Surrogate-model predictions

| formula | functional | remark | work of separation per unit area [J/m2] |
|---|---|---|---|
| Pm-3m Ni3Si(111) on Immm K2PtS2(001) | ML-r²SCAN+rVV10 | this method failed a lab check: work of separation | 0.57 |
| cubic CoAl(110)/hexagonal WS2(0001) | ML-r²SCAN+rVV10 | this method failed a lab check: work of separation | 0.95 |
| B2 TiTc(110)/cubic BaZrO3(110) | ML-r²SCAN+rVV10 | this method failed a lab check: work of separation | 1.96 |
| orthorhombic NiSi(011)/cubic Mo3Ge(100) | ML-r²SCAN+rVV10 | - | 4.11 |